These calculated values have been blurred a little, so none is exact

| compound | symmetry | system | method | remark | result |
|---|---|---|---|---|---|
| β-Si3N4 | - | nearest-neighbor pair of a Mg_Si substitution and a Ge_Si substitution | approximate HSE06 | the host may rearrange around Ge_Si–Mg_Si(+1) | equilibrium binding energy at the valence band's top 0.05 eV |
| wurtzite GaN | P63mc | single C atom replacing N next to Al occupying one Ga site | approximate HSE06 | the host may rearrange around C_N(+3) | binding energy associated with Al_Ga(0) + C_N(+3) → Al_Ga–C_N(+3) 0.03 eV |
| monoclinic ZrO2 | - | interstitial Cl carrying total charge +1 | approximate r2SCAN | The r2SCAN search in 96 sites also met a path whose top is at only about 1.2 eV | migration barrier (within the (1 0 0) plane) 1.62 eV |
| ZrSiO4 | I41/amd | complex of a P atom occupying a Si site and a vacant O site | approximate HSE06 | - | neutral binding energy 1.48 eV |